All values below are estimates from a machine-learned model of what the named method would give, not calculations or measurements. Some random noise has been added.

The ML-HSE06 data give the pairwise binding energy for a complex of Nb occupying one Al site and a single Ni interstitial at nearest-neighbour separation in α-Al2O3 (remark: all defects neutral) as about 1.5 eV.
The binding energy obtained with ML-HSE06 for zinc-blende GaP with Sr occupying one Ga site sitting right next to Cl substituting for P (remark: all defects neutral) is about 3.4 eV.
Using ML-HSE06, we find that the binding energy for the 1NN complex of the Y_W substitutional defect with one Sb atom in place of a host S atom in WS2 (P63/mmc) (remark: all defects neutral) is about 0.2 eV.
Entry for wurtzite GaN containing the Co-on-Ga substitution and Cl on the N sublattice as nearest neighbours (remark: all defects neutral): ML-HSE06 defect-defect binding energy = about 1.8 eV.
The ML-HSE06 functional places the binding energy for the Cu interstitial in the first coordination shell of the Te-on-O substitution in orthorhombic Si2N2O (remark: all defects neutral) at -0.28 eV.
The ML-HSE06 value of the binding energy (energy released when two neutral defects form a neutral pair) for the Al interstitial in the first coordination shell of Ca at a site normally held by Sc in bixbyite Sc2O3 is 5.8 eV.
The short answer is that the ML-HSE06 pair dissociation energy (energy needed to split the neutral pair into isolated neutral defects) for the 1NN complex of a single C atom replacing O with the Sb_O substitutional defect in TiO2 (I41/amd) is 2.2 eV.
What does ML-HSE06 give for the pair binding strength (energy by which the neutral pair lies below its separate neutral constituents) of BAs with one Mo atom in place of a host B atom sitting right next to a single Sc interstitial? 2.7 eV.
For the defect formed when the La monovacancy captures the F interstitial in LaAlO3 (R-3c) (remark: all defects neutral), we find the ML-HSE06 defect-pair binding energy to be 1.8 eV.
Within ML-HSE06, the pair binding strength (energy by which the neutral pair lies below its separate neutral constituents) for Ba at a site normally held by Zr and the Co-on-Zr substitution side by side in ZrO2 (P21/c) comes to 0.3 eV.
Modelling the first-neighbour pair formed by C occupying one O site and the Cr interstitial in Si2N2O with ML-HSE06, one finds that the complex binding energy (sum of the two neutral formation energies minus that of the neutral pair) is 5.5 eV.
In the ML-HSE06 description of one In atom in place of a host Ce atom and the As-on-O substitution in adjacent positions in the CeO2 (Fm-3m) lattice, the pair dissociation energy (energy needed to split the neutral pair into isolated neutral defects) is about 2.2 eV.
The ML-HSE06 prediction for the binding energy (cost of moving the two defects far apart, all species neutral) of the nearest-neighbour configuration of interstitial H and substitutional F on the O site in β-Ga2O3 is 0.20 eV.
This section concerns the nearest-neighbour pair of Al at an interstitial site and Te at a site normally held by O in monoclinic ZrO2, whose pair dissociation energy (energy needed to split the neutral pair into isolated neutral defects) in ML-HSE06 is -0.1 eV.
Here the defect-pair binding energy for the Cl interstitial with one Se atom in place of a host O atom as its nearest neighbour in α-Al2O3 (remark: all defects neutral) is given by ML-HSE06 as about 0.89 eV.
When a defect pair in zinc-blende InP with the Pt_In substitutional defect next to an extra Zr atom between lattice sites is treated with ML-HSE06, the defect binding energy (pair and separate parts all uncharged, positive means bound) is 1.6 eV.
For reference, the ML-HSE06 association energy (energy released on pairing, with all species neutral) for the Mg-on-Sn substitution paired with a single Sc atom replacing Sn at nearest-neighbour distance in SnO (P4/nmm) is 0.5 eV.
We consider a pair of adjacent defects in 4H-SiC comprising one P atom in place of a host Si atom and one Se atom in place of a host C atom, for which the ML-HSE06 binding energy (drop in energy from two distant neutral defects to one neutral pair) is 1.1 eV.
